Predictions of a model fitted to DFT:

[ML-r2SCAN+rVV10] double-layer RhTe (remark: this method failed a lab check): work of separation = 0.69 J/m²
[ML-r2SCAN+rVV10] double-layer BiSiTe3 (remark: this method failed a lab check): work of separation = 0.27 J/m²
[ML-r2SCAN+rVV10] double-layer BiOI (remark: this method failed a lab check): work of separation = 0.27 J/m²
[ML-r2SCAN+rVV10] double-layer MnFeTe4 (remark: this method failed a lab check): work of separation = 0.42 J/m²
[ML-r2SCAN+rVV10] double-layer SrCl2O4 (remark: this method failed a lab check): work of separation = 0.32 J/m²
[ML-r2SCAN+rVV10] double-layer InSeI (remark: this method failed a lab check): work of separation = 0.20 J/m²
[ML-r2SCAN+rVV10] double-layer Nb2PtSe6 (remark: this method failed a lab check): work of separation = 0.35 J/m²
[ML-r2SCAN+rVV10] double-layer Cr2SeS2 (remark: this method failed a lab check): work of separation = 0.34 J/m²
[ML-r2SCAN+rVV10] double-layer Sc2Te2S (remark: this method failed a lab check): work of separation = 0.29 J/m²
[ML-r2SCAN+rVV10] double-layer AcAgP2Se6 (remark: this method failed a lab check): work of separation = 0.26 J/m²
[ML-r2SCAN+rVV10] double-layer CuBr(OH) (remark: this method failed a lab check): work of separation = 0.39 J/m²
[ML-r2SCAN+rVV10] double-layer SnTe2 (remark: this method failed a lab check): work of separation = 0.32 J/m²
[ML-r2SCAN+rVV10] double-layer NiAsS3 (remark: this method failed a lab check): work of separation = 0.30 J/m²
[ML-r2SCAN+rVV10] double-layer AcPS4 (remark: this method failed a lab check): work of separation = 0.25 J/m²
[ML-r2SCAN+rVV10] bilayer Mg2FeO3Br (remark: this method failed a lab check): work of separation = 0.30 J/m²
[ML-r2SCAN+rVV10] double-layer Mg3Ge2O5(OH)4 (remark: this method failed a lab check): work of separation = 0.35 J/m²
[ML-r2SCAN+rVV10] double-layer Ta2AuSe4 (remark: this method failed a lab check): work of separation = 0.40 J/m²
[ML-r2SCAN+rVV10] bilayer CdI2O6 (remark: this method failed a lab check): work of separation = 0.79 J/m²
[ML-r2SCAN+rVV10] double-layer MoNCl3 (remark: this method failed a lab check): work of separation = 0.16 J/m²
[ML-r2SCAN+rVV10] double-layer HfTeSe (remark: this method failed a lab check): work of separation = 0.29 J/m²
[ML-r2SCAN+rVV10] double-layer WFeCl5 (remark: this method failed a lab check): work of separation = 0.21 J/m²
[ML-r2SCAN+rVV10] double-layer VO(OI)2 (remark: this method failed a lab check): work of separation = 0.34 J/m²
[ML-r2SCAN+rVV10] double-layer Na2Hf(OH)6 (remark: this method failed a lab check): work of separation = 0.46 J/m²
[ML-r2SCAN+rVV10] double-layer VNiS5 (remark: this method failed a lab check): work of separation = 0.35 J/m²
[ML-r2SCAN+rVV10] double-layer PtSeO (remark: this method failed a lab check): work of separation = 0.36 J/m²
[ML-r2SCAN+rVV10] double-layer SiAs2P4 (remark: this method failed a lab check): work of separation = 0.29 J/m²
[ML-r2SCAN+rVV10] double-layer IrNiTe4 (remark: this method failed a lab check): work of separation = 0.75 J/m²
[ML-r2SCAN+rVV10] double-layer YI3 (remark: this method failed a lab check): work of separation = 0.17 J/m²
[ML-r2SCAN+rVV10] double-layer TaTe2I2 (remark: this method failed a lab check): work of separation = 0.24 J/m²
[ML-r2SCAN+rVV10] double-layer SrHCl (remark: this method failed a lab check): work of separation = 0.37 J/m²
[ML-r2SCAN+rVV10] double-layer AlGeTe3 (remark: this method failed a lab check): work of separation = 0.25 J/m²
[ML-r2SCAN+rVV10] bilayer GeSe2 (remark: this method failed a lab check): work of separation = 0.26 J/m²